Estimates for ideal, clean interfaces

Compound & Method & Remark & Work of separation [J/m²] \\
\hline
P63/m Ti3Se4(10-10) on P-62m Pd2Si(10-10) & ML-predicted r²SCAN+rVV10 & - & 1.78 \\
PdS(001)/PbSe(100) & ML-predicted r²SCAN+rVV10 & - & 0.85 \\
P-6m2 MoP(10-10) on Fm-3m Co2MnSi(110) & ML-predicted r²SCAN+rVV10 & - & 3.19 \\
SrO(110) with a La(111) overlayer & ML-predicted r²SCAN+rVV10 & this method failed a lab check: a work of adhesion's change between two substrates & 1.63 \\
Pm-3m LaMg(110) on I41/amd MoB(001) & ML-predicted r²SCAN+rVV10 & - & 3.08 \\
Cmcm ZrSi(001) on I4/mcm W5Si3(100) & ML-predicted r²SCAN+rVV10 & - & 2.43 \\
LaH$_{2}$(111)/BaMoO$_{3}$(100) & ML-predicted r²SCAN+rVV10 & - & 2.02 \\
NdGa$_{2}$(0001)/NbAu$_{2}$(10$\bar{1}$1) & ML-predicted r²SCAN+rVV10 & - & 3.06 \\
Pm-3m SmRh(110) on Fd-3m LuIr2(110) & ML-predicted r²SCAN+rVV10 & - & 3.63 \\
TaN(11$\bar{2}$0) (P$\bar{6}$2m)/ThRh$_{3}$(100) & ML-predicted r²SCAN+rVV10 & - & 3.42 \\
Pt$_{2}$Ge(10$\bar{1}$0)/NbRu(101) & ML-predicted r²SCAN+rVV10 & - & 4.25 \\
YSi(010)/Ru(10$\bar{1}$0) & ML-predicted r²SCAN+rVV10 & - & 4.17 \\
Ta$_{2}$Se$_{3}$(10$\bar{1}$)/PdSb$_{2}$(100) & ML-predicted r²SCAN+rVV10 & - & 0.53 \\
ZrRh$_{3}$(100)/LiOH(001) & ML-predicted r²SCAN+rVV10 & this method failed a lab check: work of separation & 0.7 \\
α-W(100)/BaF$_{2}$(111) & ML-predicted r²SCAN+rVV10 & this method failed a lab check: work of separation & 1.13 \\
Mo$_{5}$Si$_{3}$(101)/ScPt$_{3}$(111) & ML-predicted r²SCAN+rVV10 & - & 4.16 \\
In(101)/BaHI(001) & ML-predicted r²SCAN+rVV10 & this method failed a lab check: work of separation & 0.25 \\
Pnma Ni3B(001) on Im-3m W(100) & ML-predicted r²SCAN+rVV10 & - & 5.87 \\
ScRh$_{3}$(111)/HfSe$_{2}$(0001) & ML-predicted r²SCAN+rVV10 & this method failed a lab check: work of separation & 1.46 \\
NbO(100)/PdP$_{2}$O$_{6}$(010) & ML-predicted r²SCAN+rVV10 & this method failed a lab check: work of separation & 1.92 \\
InTaO$_{4}$($\bar{1}$11) with a Cu(111) overlayer & ML-predicted r²SCAN+rVV10 & this method failed a lab check: a work of adhesion's change between two substrates & 1.11 \\
Ir$_{3}$Si(001)/AlGa$_{3}$N$_{4}$(010) [wurtzite (11-20)] & ML-predicted r²SCAN+rVV10 & this method failed a lab check: work of separation & 3.15 \\
TaS$_{2}$(0001)/GaSb(100) & ML-predicted r²SCAN+rVV10 & this method failed a lab check: work of separation & 0.6 \\
P6/mmm VB2(10-11) on Fm-3m Pb(111) & ML-predicted r²SCAN+rVV10 & - & 1.45 \\